A fitted model's guesses for materials that may not exist:

La<sub>5</sub>Re<sub>4</sub>Si<sub>4</sub> in I4/m, No. 87 / ML-DFT (r2SCAN) / largest sphere-integrated spin magnetisation: 0.18 Bohr magnetons
ZnMg4S8 in R-3m / ML-DFT (r2SCAN) / volume: 18.8 Å³ per atom
FeCuAu<sub>2</sub> in Fm-3m, No. 225 / ML-DFT (r2SCAN) / reflectivity at 450 nm: 54.7 %
Na<sub>2</sub>FeSnTe<sub>2</sub>Se<sub>2</sub> in C2, No. 5 / ML-r²SCAN+rVV10 / minimum lattice thermal conductivity: 0.347 W/(m·K)
Al3BN4 in Fm-3m, at 300 K / ML-DFT (r2SCAN) / median phonon lifetime (heat-carrying modes): 7.6 ps
Sr<sub>15</sub>Al<sub>6</sub>Ga<sub>4</sub>N<sub>20</sub> in Pmm2, No. 25 / ML-r²SCAN shifted to the HSE06 gap / absorption threshold for vertical transitions at α = 1 μm⁻¹: 2.92 eV
Ca<sub>2</sub>YAl<sub>9</sub>Pd<sub>3</sub> in Pnma, No. 62 / ML-DFT (r2SCAN) / ε″ (interband, 0.75 eV): 37.5
La<sub>3</sub>C in Immm, No. 71 / ML-DFT (r2SCAN) / ε″ (interband, 0.5 eV): 50